Estimates for ideal, clean interfaces

{"compound": "TiH2 (112)/FeSi (100) interface", "method": "ML-r2SCAN+rVV10", "remark": "this method failed a lab check: work of separation", "work of separation [J m⁻²]": 3.2}
{"compound": "Mo3Si (100)/TiGe2 (111) interface", "method": "ML-r2SCAN+rVV10", "work of separation [J m⁻²]": 3.7}
{"compound": "Ce (001) coating on Sc-terminated ScB2 (0001)", "method": "ML-r2SCAN+rVV10", "remark": "this method has passed no lab check, and failed one on pairs that react", "work of separation [J m⁻²]": 2.1}
{"compound": "CoSn (20-21)/GaF3 (01-12) interface", "method": "ML-r2SCAN+rVV10", "remark": "this method failed a lab check: work of separation", "work of separation [J m⁻²]": 0.6}
{"compound": "YNi2 (110)/Pt (111) interface", "method": "ML-r2SCAN+rVV10", "work of separation [J m⁻²]": 4.8}
{"compound": "Mo5Ge3 (100)/tetragonal MoO2 (100) interface", "method": "ML-r2SCAN+rVV10", "work of separation [J m⁻²]": 1.7}
{"compound": "C2/m Pt3Si(10-1) on Pm-3m LaPb3(110)", "method": "ML-r2SCAN+rVV10", "work of separation [J m⁻²]": 2.6}
{"compound": "YGe (010)/ZrIr3 (110) interface", "method": "ML-r2SCAN+rVV10", "work of separation [J m⁻²]": 4.5}